Machine-learning estimates, not calculations

At the ML-estimated r2SCAN+rVV10 level, Cu2GeTe3 (101) grown on SrAgP (0001) (remark: this method failed a lab check: work of separation) shows a work of separation (WoS) of 1.03 J/m^2. According to ML-estimated r2SCAN+rVV10, V3S (100) grown on Ru (0001) has a work of separation (WoS) of 4.34 J/m^2. According to ML-estimated r2SCAN+rVV10, MgCu2 (110) grown on Rh (100) has a work of separation (WoS) of 3.98 J/m^2. According to ML-estimated r2SCAN+rVV10, TaC (100) grown on CaHCl (001) (remark: this method failed a lab check: work of separation) has a work of separation (WoS) of 0.41 J/m^2. According to ML-estimated r2SCAN+rVV10, Ru7B3 (10-10) grown on PdHg (101) has a work of separation (WoS) of 2.96 J/m^2. According to ML-estimated r2SCAN+rVV10, NiCl2 (0001) grown on ScAlN2 (100) [wurtzite (11-20)] has a work of separation (WoS) of 0.5 J/m^2. According to ML-estimated r2SCAN+rVV10, Cu (111) grown on YbHg (111) has a work of separation (WoS) of 2.35 J/m^2. According to ML-estimated r2SCAN+rVV10, Rh (111) grown on Cu2CdGeTe4 (103) (remark: this method failed a lab check: work of separation) has a work of separation (WoS) of 2.32 J/m^2. At the ML-estimated r2SCAN+rVV10 level, MoSi2 (001) grown on CoSn2 (101) shows a work of separation (WoS) of 1.98 J/m^2. According to ML-estimated r2SCAN+rVV10, CuAl (001) grown on InTe (100) has a work of separation (WoS) of 1.31 J/m^2. According to ML-estimated r2SCAN+rVV10, Im-3m W(111) on P63mc Ru7B3(0001) has a work of separation (WoS) of 5.43 J/m^2. According to ML-estimated r2SCAN+rVV10, Cu (100) grown on Re (10-11) has a work of separation (WoS) of 4.28 J/m^2. According to ML-estimated r2SCAN+rVV10, Fm-3m CaF2(110) on I41/a BaAu2O4(112) has a work of separation (WoS) of 0.92 J/m^2. According to ML-estimated r2SCAN+rVV10, NiSi (001) grown on Li (110) has a work of separation (WoS) of 2.48 J/m^2. According to ML-estimated r2SCAN+rVV10, LaMg3 (110) grown on SiS2 (010) (remark: this method failed a lab check: work of separation) has a work of separation (WoS) of 0.29 J/m^2. At the ML-estimated r2SCAN+rVV10 level, TaNi2 (001) grown on hexagonal C (0001) shows a work of separation (WoS) of 0.96 J/m^2. According to ML-estimated r2SCAN+rVV10, Ag (001) on a Cu2O (111) (cuprite structure) substrate (remark: this method failed a lab check: a work of adhesion's change between two substrates) has an interfacial cleavage energy of 1.68 J/m^2. According to ML-estimated r2SCAN+rVV10, LaMg (100) grown on Cs (100) has a work of separation (WoS) of 0.39 J/m^2. According to ML-estimated r2SCAN+rVV10, KLuS2 (10-14) grown on RuSi (110) has a work of separation (WoS) of 0.87 J/m^2. At the ML-estimated r2SCAN+rVV10 level, Cu3Au (111) on an Al-terminated Ta2AlC (0001) (211 MAX structure) substrate (remark: this method has passed no lab check, and failed one on pairs that react) shows an interfacial cleavage energy of 3.26 J/m^2. According to ML-estimated r2SCAN+rVV10, ZnO (10-10) grown on MnF2 (110) has a work of separation (WoS) of 0.87 J/m^2. According to ML-estimated r2SCAN+rVV10, ZrTe2 (0001) grown on Ba2ZrO4 (110) (remark: this method failed a lab check: work of separation) has a work of separation (WoS) of 0.37 J/m^2. At the ML-estimated r2SCAN+rVV10 level, Ca (110) grown on CaSe (100) (remark: this method failed a lab check: work of separation) shows a work of separation (WoS) of 0.55 J/m^2. At the ML-estimated r2SCAN+rVV10 level, HfS2 (0001) grown on RuGa2 (001) shows a work of separation (WoS) of 0.76 J/m^2. At the ML-estimated r2SCAN+rVV10 level, Pm-3m YZn(110) on P63/mmc Os(0001) shows a work of separation (WoS) of 3.91 J/m^2. At the ML-estimated r2SCAN+rVV10 level, CaO2 (001) grown on Ca2SiO4 (100) shows a work of separation (WoS) of 0.69 J/m^2. At the ML-estimated r2SCAN+rVV10 level, Fm-3m CaO(100) on Pm-3m CsPbCl3(110) shows a work of separation (WoS) of 0.26 J/m^2. At the ML-estimated r2SCAN+rVV10 level, Y5Ge3 (10-10) grown on MoP (10-10) shows a work of separation (WoS) of 3.15 J/m^2. At the ML-estimated r2SCAN+rVV10 level, Ni3Ge (111) grown on Ni3P (110) shows a work of separation (WoS) of 3.18 J/m^2. At the ML-estimated r2SCAN+rVV10 level, Y3Ge5 (001) grown on LaOS (201) (remark: this method failed a lab check: work of separation) shows a work of separation (WoS) of 1.92 J/m^2. At the ML-estimated r2SCAN+rVV10 level, P63mc Ru7B3(11-20) on P63/mmc Mo2GaC(10-10) shows a work of separation (WoS) of 3.91 J/m^2. At the ML-estimated r2SCAN+rVV10 level, Fm-3m HoS(100) on Pm-3m ScPt3(110) shows a work of separation (WoS) of 2.93 J/m^2.